| compound | space group | system | theory | lattice thermal conductivity at a grain size of 100 nm [W/m-K] |
|---|---|---|---|---|
| CaCuZn30O32 (calcium copper zinc oxide) | P4/mmm | at 300 kelvin | ML-r2SCAN meta-GGA | 5.0 |